Surrogate-model predictions for possibly hypothetical materials (not calculations)

According to ML-r2SCAN with HSE06 band edges, a Co$_3$B/O-terminated diamond(111) stack (remark: this method failed a lab check) has a Schottky barrier height for electrons of 3.20 eV.
At the ML-r2SCAN with HSE06 band edges level, a Ti$_5$Sn$_3$/Si(110) stack, with segregated Ba (remark: this method failed a lab check) shows a Schottky barrier height for electrons of 0.26 eV.
According to ML-r2SCAN with HSE06 band edges, ZrGa2 on BeTe(001) (remark: this method failed a lab check) has a Schottky barrier height for electrons of 1.66 eV.
According to ML-r2SCAN with HSE06 band edges, RhSn2 on In2AsP(110) (remark: this method failed a lab check) has a Schottky barrier height for electrons of 0.00 eV.